Estimates only: a machine-learned model predicted what each named method would give, and no value below is a calculation or measurement. Some random noise has been added.

According to ML-predicted hybrid DFT (HSE06), the pairing energy (isolated defects minus complex) for neutral defects for a palladium substitutional paired with interstitial vanadium in cubic C (Fd3̄m) equals about 5.15 eV.
For a native oxygen interstitial next to palladium substituting for tin (O_i–Pd_Sn) in cassiterite (tin(IV) oxide), the ML-predicted hybrid DFT (HSE06) binding energy (positive if they attract) (between neutral defects) is 0.3 eV.
Result for Sr on the Al site next to the Sc interstitial in theta-aluminium oxide, ML-predicted hybrid DFT (HSE06) level, binding energy (positive if they attract) (between neutral defects): about 6.80 eV.
The binding energy (positive if they attract) (between neutral defects) obtained with ML-predicted hybrid DFT (HSE06) for Au_{i}–Mn_{i} in tetragonal HfSiO4 (I41/amd) is 2.7 eV.
The short answer is that the ML-predicted hybrid DFT (HSE06) binding energy for neutral pair from neutral constituents (isolated defects minus complex) for a nearest-neighbor Br$_{O}$–N$_{O}$ pair in α-quartz GeO$_{2}$ is about 3.7 eV.
The entry for the Ba–Au complex (Ba_Ga–Au_i) in gallium(III) arsenide records the ML-predicted hybrid DFT (HSE06) binding energy Eb for neutral defects (positive if bound) as about 1.49 eV.
In the case of the complex formed by a substitutional Li impurity at the B site and a substitutional Si impurity at the N site in h-BN (P6₃/mmc, #194), the pair binding energy (neutral defects, energy cost of separating the pair) from ML-predicted hybrid DFT (HSE06) is 5.0 eV.
At the ML-predicted hybrid DFT (HSE06) level, the binding energy (positive if they attract) (between neutral defects) for N on O's site next to interstitial Au in alpha-quartz GeO2 (P3121) is 1.8 eV.
ML-predicted hybrid DFT (HSE06) binding energy for neutral pair from neutral constituents (positive = bound) for the Cl–Al complex (Cl_O–Al_Sn) in rutile tin dioxide (No. 136): 3.4 eV.
Result for Br on O's site next to Cd on Mg's site in MgO (Fm-3m), ML-predicted hybrid DFT (HSE06) level, binding energy of the complex for neutral defects (isolated defects minus complex): about 0.9 eV.
We consider Bi on O's site next to F on O's site in HfZrO4 (Pc, an ordered alloy), for which the ML-predicted hybrid DFT (HSE06) E_bind for neutral pair from neutral constituents (energy released on pairing) is about 2.5 eV.
Checked the ML-predicted hybrid DFT (HSE06) pair binding energy (neutral defects, positive if bound) for a Mg dopant on a Ca site neighboring a Cl dopant on a F site in cubic calcium fluoride and got about 1.6 eV.
ML-predicted hybrid DFT (HSE06) puts the pair binding energy (neutral defects, positive = bound) for the (B_Ce–H_O) defect complex in fluorite ceric oxide at 0.8 eV.
The predicted binding energy (positive if they attract) (between neutral defects) for Pt on the Si site paired with H on the O site in Si2N2O (Cmc21), using ML-predicted hybrid DFT (HSE06), is 4.1 eV.
In ML-predicted hybrid DFT (HSE06), the binding energy (positive if they attract) (between neutral defects) associated with a Co–vacancy defect pair (Co_Zn–V_O) in zinc oxide is 0.94 eV.
